Estimates, from a fitted model

# ML-estimated energy gap [eV]; ML-estimated mean atomic volume [Å³]; ML-estimated indentation hardness [GPa]; ML-estimated incompressibility [GPa]
Cd0.2Ga0.67Sb0.8Te0.33, 0.70 30 3.01 49
La2SeO6, 4.61 14.4 4.30 120
Sr0.06Ba0.94Mn2Sb2, 0.39 28 1.71 37
Si0.95Sn0.05, 0.96 21 9.0 90
Cd3As1.5P0.5, 0.15 25 1.78 58
Zn0.96Ga0.05P0.04Se0.95, 2.48 23 1.95 64
Cs3P (space group Fd-3m), 1.13 43 0.67 14
BaFe2S2.7Se0.3, 0.21 22 2.08 43
Zn3Zr2Cs6Cl20, 4.83 30 1.01 16
Rb3PSSe3, 2.67 33 0.84 16
Al6B5S15F3, 3.93 19.6 3.61 31
KZnP0.02As0.98, 1.21 26 2.35 36
HfRb2H2Cl4, 4.88 25 1.19 17
Bi2Se1.46Te1.54, 0.22 31 1.09 41
GaCoSrS4, 1.97 22 3.32 45
Ga2In0.3Al0.7Sb3, 0.89 29 3.90 56
CrTe4B, 0.24 25 2.49 35
Li0.98MgAg0.02F3, 8.90 9.9 2.95 80
GaN2Zn, 2.59 11.5 11.6 180
Zn2.2Cd0.8P2, 1.11 19.0 2.95 69
BaAl2S4, 5.01 25 2.39 38
Co2PbH4As2O10 (space group P21/m), 3.06 11.0 3.17 64
Zn0.64Mg0.36Ga2O4, 4.65 10.5 12.2 190
AgHg2Al0.2Pr0.8S4 (space group I-4), 1.50 23 1.36 53